Estimated by a model fitted to DFT

formula & symmetry & system & method & migration barrier [eV] \\
\hline
hcp cobalt metal & P6$_3$/mmc, no. 194 & diffusion of the $\mathrm{Si_{Co}}$-$\mathrm{Va_{Co}}$ complex & ML-predicted r2SCAN & 0.81 \\
bixbyite scandium sesquioxide & Ia-3, no. 206 & diffusion of the $\mathrm{F_{O}}$-$\mathrm{Va_{O}}$ complex, q=+1 & estimated r2SCAN & 2.21 \\
tetragonal zirconium(IV) oxide & P4$_2$/nmc, no. 137 & $\mathrm{He_{i}}$ diffusion, q=0 & surrogate HSE06 & 1.23 \\
SiC & P63mc & Nb migration by the vacancy mechanism, 4H, on Si's site, paired with a vacancy of Si, charge 0 & ML-r2SCAN & 5.12 \\
bulk 2H-tungsten(IV) selenide & P6$_3$/mmc, no. 194 & $\mathrm{Mo_{i}}$ diffusion, q=+2 & estimated r2SCAN & 1.46 \\
α-quartz silicon(IV) oxide & P3$_2$21, no. 154 & diffusion of the $\mathrm{Te_{O}}$-$\mathrm{Va_{O}}$ complex, q=0 & ML-r2SCAN & 4.43 \\
GeO2 & P42/mnm & S migration by the interstitial mechanism, rutile, charge +2 & estimated r2SCAN & 1.54 \\
rhombohedral yttrium oxide fluoride & R-3m, no. 166 & $\mathrm{Pd_{i}}$ diffusion, q=+2 & ML-predicted r2SCAN & 2.01 \\
ZnTe & F-43m & C migration by the interstitial mechanism, zinc-blende, charge -1 & ML-predicted r2SCAN & 0.57 \\
zincblende aluminium arsenide & F-43m, no. 216 & $\mathrm{Co_{i}}$ diffusion, q=0 & surrogate r2SCAN & 0.46 \\
zincblende boron monoarsenide & F-43m, no. 216 & $\mathrm{Ag_{i}}$ diffusion, q=0 & ML-r2SCAN & 1.04 \\
C & Fd-3m & Cd migration by the vacancy mechanism, diamond-cubic, on C's site, paired with a vacancy of C, charge 0 & surrogate r2SCAN & 9.79 \\
ZrSiO4 & I41/amd & Pt migration by the interstitial mechanism, zircon-type, charge 0 & ML-r2SCAN & 0.59 \\
rocksalt titanium(III) nitride & Fm-3m, no. 225 & diffusion of the $\mathrm{Ru_{N}}$-$\mathrm{Va_{N}}$ complex & ML-r2SCAN & 3.9 \\
zincblende zinc monosulfide & F-43m, no. 216 & $\mathrm{Sb_{i}}$ diffusion, q=+1 & ML-predicted r2SCAN & 0.7 \\
wurtzite aluminium nitride & P6$_3$mc, no. 186 & $\mathrm{P_{i}}$ diffusion, q=+1 & surrogate r2SCAN & 1.16 \\